Estimates, from a fitted model

Columns: ML-estimated bulk modulus [GPa]; ML-estimated volume per atom [Å³]; ML-estimated melting point [kelvins]; ML-estimated enthalpy of formation ΔH_f [eV/atom]; ML-estimated modulus of rigidity [GPa]
NiAgSe2 is 72 18.62 972 -0.24 20.0
CoGe0.95P0.05 is 164 12.87 1274 -0.22 84
Ho2SrAl2O7 is 182 11.20 2088 -3.66 111
EuAlGe3 is 62 21.6 1076 -0.48 34.6
TaSb0.0098As0.9702 is 192 17.33 2339 -0.59 99
hexagonal ZrCrInC (space group P63/mmc, No. 194) is 139 15.07 1848 -0.44 80
Er2Be7P4 is 113 13.15 1906 -0.67 79
Nb2Te4O9 is 46.6 16.23 1110 -1.71 28.1
Mg1.9Ti0.1Ge is 56 21.1 1312 -0.36 44.2
CrCoPO4F is 104 11.20 1565 -2.31 57
ZrNb2O7 is 132 13.24 1896 -3.10 66
NaH2 is 16.8 11.94 552 -0.20 13.8
CrSeBr is 19.3 23.5 1131 -0.86 16.7
Ca2TmRuO6 is 148 12.47 2108 -2.80 74
SrLi2Ti2F12 is 37.5 12.65 793 -3.61 24.2
Cs3Er2Cl9 is 18.4 31.9 1107 -2.57 9.8
Sn3Bi2Se6 is 43.2 27.7 936 -0.42 20.3
BaGe3Pb is 46.3 25.9 980 -0.39 22.7
Si0.7Co0.3Cl2 is 11.6 25.9 441 -1.19 6.6
CeHf3Ga36 is 78 17.83 793 -0.24 34.3
Cr3N is 225 10.56 1836 -0.36 122
TaVCr2O8 is 127 11.36 2005 -2.59 84
rock-salt FeH is 172 6.87 1187 -0.01 94
Al4GeC4 is 167 11.73 1840 -0.15 105